Estimates, from a fitted model

Table. ML-estimated stiffness coefficient C11 [GPa].
Ho3Tl: 84
europium disilicate: 228
SrCrO2: 203
magnesium chloride fluoride: 112
MgCaF4: 134
Hf2Sc2O7: 360
Sn21Pb25: 55
Sm2NbFeO7: 267